Estimates, from a fitted model

Columns: ML-estimated formation energy [eV/atom]; ML-estimated bulk modulus [GPa]; ML-estimated isotropic shear modulus [GPa]; ML-estimated average atomic volume [Å³]
NaBe3H2N3 | -0.86, 50, 39.8, 9.38
Rb3Zr4P5O22 | -3.07, 70, 45.2, 14.95
Ba4Sn3 | -0.75, 27.2, 15.0, 40.7
Rb4FeO3 | -1.43, 33.3, 10.9, 23.1
SrS3Os | -1.11, 86, 31.3, 19.91
orthorhombic OsSeO5 (#57) | -0.93, 38.0, 24.1, 13.65
Na2PtF6 (P21/c) | -2.28, 33.9, 17.1, 12.96
antimony pentabromide | -0.47, 7.8, 4.54, 36.6
NiTi6O13 | -3.06, 197, 82, 10.82
K7H3Ir2Cl18 | -1.42, 14.1, 6.0, 25.1
GdRe2 | -0.16, 183, 65, 18.71
Co2PbSe4 | -0.38, 62, 30.7, 19.92
AgClO2F2 | -0.53, 20.2, 5.9, 15.34
EuSeO4 | -2.12, 76, 34.4, 14.06
NiPb2 | -0.02, 71, 24.0, 21.4
KC3 | 0.11, 26.6, 12.7, 18.74